# Approximate values from a learned model for materials that may not exist

When an orthorhombic GdGaO3 (110)/tetragonal BaTe2 (100) stack is calculated with ML-r²SCAN+rVV10 with HSE06 band edges (remark: 4f levels left out), the valence offset (film less substrate) is -3.6 eV.
We ran ML-r2SCAN meta-GGA on TiTaV3O12 (R3c, rhombohedral) (remark: without LO-TO splitting) and found that its top optical phonon is 1081 cm⁻¹.
When tetragonal BaTe3 (100) with a hexagonal Ti5Si3 (10-10) overlayer is calculated with ML-r²SCAN+rVV10 (remark: this method failed a lab check), the work of separation is 2.8 J/m².
When Bi15TlO8Br32 (P1, triclinic) is calculated with ML-r²SCAN+rVV10, the energy of formation is -1.0 eV per atom.
When KTa0.5Sb0.5O3/LaScO3 on PrScO3(001) is calculated with an ML model of a dielectric-dependent hybrid with spin–orbit coupling (remark: this method failed a lab check), the hole barrier from the first layer into the second is -0.4 eV.
When the junction between In0.6875Al0.3125As0.75P0.25 and In0.25Al0.75As0.8125Sb0.1875, strained to InP (001) is calculated with ML-HSE06 with spin–orbit coupling (remark: this method failed a lab check), the electron barrier from the first layer into the second is 0.5 eV.
When CoRuF6 (R-3) is calculated with ML-r²SCAN+U, the hole mass is 14 m_e.
When CsS2 (I4/mcm, tetragonal) is calculated with ML-r²SCAN+rVV10, the estimated band gap is 1.8 eV.
We ran an ML model of the study of a defect (r²SCAN, against HSE06's band edges) on the point defect Cl_O in SbBO4 (I4_1/amd, tetragonal) (remark: further charges may be stable) and found that its defect's formation energy in mid-gap, under the growth that favours it is 3.0 eV.
When the neutral point defect V_O in distrontium iridium tetroxide (Pmn2_1, orthorhombic) (oxygen-rich environment) is calculated with ML-r2SCAN meta-GGA, the defect formation energy is 3.2 eV.
We ran ML-r2SCAN meta-GGA on a-YSiLaON (14.8 at.% Y, 13.2 at.% Si, 12 at.% La, 46.8 at.% O and 13.2 at.% N) (remark: a learned potential made the glass) and found that its estimated gap with tail states is 3.3 eV.
We ran ML-r2SCAN meta-GGA on Sn2PtRhNi2Ti2 (P-4m2, tetragonal) and found that its plasma frequency is 3.0 eV.
When AgRhCa2C (R-3m, rhombohedral) is calculated with ML-r2SCAN meta-GGA, the shear modulus is 33 GPa.
When interstitial Se (Se_i) diffusion in BeMg2TeSe2 (Cmc2_1, orthorhombic) (path: the easiest) is calculated with ML-HSE06 on a learned potential's paths, the migration barrier is 0.4 eV.
We ran ML-r²SCAN+U on Ni3Mg15Er2Se6O16 (Pnma, orthorhombic) and found that its hole mass is 1.5 m_e.
When MgCdScAlS5 (R3m) is calculated with ML-HSE06 hybrid DFT, the estimated band gap is 2.2 eV.
When a-S-Sb-Ge (15 at.% Sb and 7 at.% Ge, balance S) is calculated with an ML model of a learned potential, the density is 2.9 g/cm³.
When an a-Ti0.9Ca0.1O1.9/GaN stack is calculated with ML-r²SCAN with hybrid band edges (remark: a learned potential made the glass; this method failed a lab check), the electron barrier is 0.7 eV.
We ran ML-r²SCAN+rVV10 with HSE06 band edges on P41212 SiO2(101) on R-3m NaTmS2(10-14), fit 2 (remark: 4f levels left out) and found that its valence offset (film less substrate) is -2.8 eV.
We ran ML-r2SCAN meta-GGA on a film of Ni3Tc on a-Al2O3 (remark: a learned potential made the glass; this method failed a lab check) and found that its effective work function is 4.4 eV.
We ran ML-r2SCAN meta-GGA on Zr4P2Si3(0001) (P-3m1, trigonal) and found that its surface energy is 0.9 J/m².
When a neutral Ag vacancy in AgGaTeSe (I212121) (Ag-rich) is calculated with ML-r²SCAN+rVV10, the defect formation energy is 0.4 eV.
We ran ML-DFT-LDA on LaGaBaLi2O2N2 (P2/m, monoclinic) and found that its energy of formation is -1.8 eV per atom.
When an a-Ca0.8La0.2O1.1/Si3Ge stack is calculated with ML-r²SCAN with hybrid band edges (remark: a learned potential made the glass; this method failed a lab check), the electron barrier is 1.5 eV.